Predictions of a model fitted to DFT for real and hypothetical materials (not first-principles results)

When amorphous aluminum-hydrogen (90 at.% Al and 10 at.% H, ρ = 2.639 g/cm³) is calculated with ML-r2SCAN+rVV10 (remark: a learned potential made the glass), the E_form is 0.14 eV/atom. We ran ML-r2SCAN+rVV10 on amorphous Al₀.₄₉Y₀.₂Ge₀.₁₆Zn₀.₁₅Ox (remark: a learned potential made the glass) and found that its E_form is -2.89 eV/atom.